ML estimates (not simulated directly)

Crystal  Space group  Case  Theory  Result
SrGaF5  C2/c, no. 15  at 300 K  ML-DFT-r2SCAN  lattice thermal conductivity κ_pure of isotopically pure material 2.0 W/m-K
LiMgTa2S4Cl  P-6c2  temperature: 300  ML-DFT-r2SCAN  average lattice thermal conductivity κ_L at 300 K without isotope scattering (Boltzmann transport equation, r2SCAN) 5 W/m-K